Surrogate-model predictions

Task: estimate the ML-r²SCAN+rVV10 result for P63/mmc Pt2Si3(0001) on P63/mmc InGaO3(10-12) (remark: this method failed a lab check: work of separation).
Answer: work of separation 2.19 J/m²